Machine-learning estimates, not calculations

I4/mmm MoSi2(001) on Pm-3m YMg(110) / ML-estimated r2SCAN+rVV10 / work of separation: 3.28 J m⁻²
I4/mmm Ba2PbO4(112)/Cmce LaOS(110) / ML-estimated r2SCAN+rVV10 / work of separation: 1.77 J m⁻²